Estimates, from a fitted model

For each compound: ML-estimated bandgap [eV]; ML-estimated formation enthalpy [eV per atom]; ML-estimated thermal conductivity κ [W/m·K]
InLaSe3, 1.19, -1.47, 0.81
KSbTe1.94Se0.06, 0.56, -0.57, 0.57
Nd2S0.75Se0.25O2, 3.81, -3.52, 4.37
Eu3Be3GaO9, 3.41, -3.12, 6.2
SrAlBiS4, 2.12, -1.29, 0.77
K3La0.98Ce0.02P2O8, 7.58, -2.95, 1.78
GaTiO3, 1.48, -2.73, 5.4
LiBr0.8I0.2, 6.53, -1.72, 0.98
Zn2TeH16W2O19, 4.08, -1.35, 1.28
Zn1.9Ca0.02O0.9Cl0.18 [Pn-3m, #224], 2.28, -1.04, 2.03
Bi2I3.75Cl0.25O13, 3.42, -0.55, 0.88
RbIn3SiO7, 3.83, -2.24, 2.90
Zn2Ge0.98Si0.02S4, 3.15, -0.80, 3.15
K4SiSe4, 2.86, -1.29, 0.82
Cd0.52Hg0.48Se, 0.70, -0.47, 1.33
HgBi2O4 [C2/m, #12], 2.47, -1.05, 1.24
KNb0.93Ta0.07O3 [R3c, #161], 3.31, -2.79, 3.34
CaI0.4Cl1.6, 6.78, -2.55, 1.95
NaH6Cl0.9O5Br0.1, 6.29, -0.83, 1.07
Sn2MoO5, 2.28, -1.80, 2.99
CsYS2, 3.89, -2.17, 2.26
Pb0.82Sn0.18O, 2.06, -1.24, 1.81
Rb2Sn2Mg0.6Hg2.4S8, 2.47, -0.76, 0.488
Cs2AgSb0.9As0.1Br6, 2.16, -1.21, 0.376
Bi1.65Sb0.35Te3, 0.15, -0.15, 1.19
Yb2Mo1.44Tc0.56O7, 0.89, -2.73, 3.67
EuRe2H2O9, 2.57, -1.98, 2.31
AgGd0.04Tb0.96Se2, 1.65, -1.37, 0.73
Ag2RuO3, 0.83, -0.66, 2.90
K4Sn2P2Se11, 1.91, -0.73, 0.76
Al0.9Ga0.1N, 5.67, -1.55, 27.7
FeC2(SO)2, 2.77, -0.64, 3.33